Y2Hf8Co5Rh5 (space group Pmma) by ML-r2SCAN meta-GGA → free-carrier plasma frequency 2.46 eV
interface of Y0.5La0.5ScO3 with NaSbO3, pseudomorphic on KTaO3(001) by an ML model of a dielectric-dependent hybrid + SOC (remark: this method failed a lab check) → conduction band lineup (NaSbO3 measured from La0.5Y0.5ScO3) -4.00 eV
Yb3IrPd2W2 (space group P4/mmm) by ML-r2SCAN meta-GGA → predicted VBM–CBM gap 0.00 eV
Ba3Sn2VO9 (barium tin vanadium oxide) (space group #12) by ML-r²SCAN+U → ΔE_f -2.67 eV per atom
Ca2PtO4 (calcium platinum oxide) (space group #61) by ML-HSE06 hybrid DFT → ε_inf 4.79
HfNb2O7 (hafnium niobium oxide) (space group #5) by ML-r2SCAN meta-GGA → ΔE_f -3.12 eV per atom
Cs7Ga3Br6Cl3F4 (space group P-1) by ML-r²SCAN+rVV10 → average electron effective mass 4.0 m_0
amorphous Zr78Y22 oxynitride with 48% N by ML-r²SCAN+rVV10 (remark: a learned potential made the glass) → elastic modulus 138 GPa
V(110) bonded to Re-terminated rhenium diboride-type ReB2(0001) by ML-r²SCAN+rVV10 (remark: this method failed a lab check) → interfacial work of separation 5.87 J/m²
Al8In3Pd3Rh2 (space group Pm) by ML-r2SCAN meta-GGA → ΔE_f -0.61 eV per atom
Sc(0001) bonded to SiC(110) (zinc blende type) by ML-r²SCAN+rVV10 with HSE06 band edges → Schottky barrier height for electrons 0.61 eV
a-B0.49Si0.36Al0.15O1.68 by ML-r²SCAN+rVV10 (remark: a learned potential made the glass) → formation energy per atom (E_form) -2.77 eV per atom
ZnBeMgCaSi4As8 (space group #82), H_i defect by an ML model of the study of a defect (r²SCAN+rVV10, against HSE06's band edges) (remark: further charges may be stable) → defect formation energy at mid-gap under the most favorable growth conditions 1.39 eV
largely disordered Tl on amorphous HfO2 by ML-r2SCAN meta-GGA (remark: a learned potential made the glass) → work of adhesion W_ad for rigid separation 0.32 J/m²
Ir(111) on Ga2O3(0001) (corundum structure) by ML-r²SCAN+rVV10 with HSE06 band edges → Schottky barrier height for electrons 2.37 eV
Ti7Ga21FeO43 (titanium gallium iron oxide) (space group #5) by ML-r²SCAN+U → modulus of rigidity (G) 75 GPa